A fitted model's guesses for materials that may not exist

With ML-r2SCAN meta-GGA, we obtain for Mo3RhAl2Si [Fd-3m] a spin-orbit-corrected formation energy per atom of -0.5 eV/atom.
With ML-HSE06 hybrid DFT, we obtain for KGaS2 [C2/c] a refractive index n of 2.0.
Calculations on Mg2PdAl3 [P-6m2] with ML-r2SCAN meta-GGA yield an optical absorption per unit volume of a small spherical particle in water between 400 and 700 nm of 10 μm²/μm³.
Calculations on As2OF8 [#156] with ML-HSE06 hybrid DFT yield a predicted E_gap with SO coupling of 5.9 eV.